Rough figures, taken from calculations and perturbed at random

Task: estimate the approximate HSE06 result for substitutional Ti on the Al site with the Y_Al substitutional defect as its nearest neighbour in wurtzite AlN.
Answer: transition level above valence band (+1/0) 3.42 eV

Q: What does approximate HSE06 give for the V_Zr-H_i pair in HfZrO4 (space group Pc) (an ordered alloy) (remark: the host may rearrange around v_Zr–H_i(+1); the host may rearrange around v_Zr–H_i(0))?
A: The E(+1/0) − E_VBM is 0.98 eV.

Q: What does approximate HSE06 give for substitutional In on the Hf sublattice paired with substitutional Si on the Hf sublattice in monoclinic HfO2 (space group P21/c) (remark: some electrons of In_Hf–Si_Hf(-2) may be the host's own)?
A: The transition level above valence band (-1/-2) is 4.96 eV.